# Machine-learning estimates (not simulated directly)

[ML-r2SCAN+rVV10] bilayer Bi2SeTe2 (remark: this method failed a lab check): reversible work of separation per unit interface area = 0.296 J/m²